Surrogate-model predictions

Crystal & Theory & Remark & Work of separation [J/m2] \\
\hline
NdSb(100) deposited on La₁₀Si₈O₃(101̄0) & surrogate r2SCAN+rVV10 & - & 1.2 \\
P63/mmc Zr3Al3C5(0001) on P4mm BaTiO3(100) & surrogate r2SCAN+rVV10 & this method failed a lab check: work of separation & 2.6 \\
Rh(111) deposited on AgInS₂(101) & surrogate r2SCAN+rVV10 & this method failed a lab check: work of separation & 2.1 \\
CaMg₂As₂(0001) deposited on NdCuS₂(001) & surrogate r2SCAN+rVV10 & - & 0.6 \\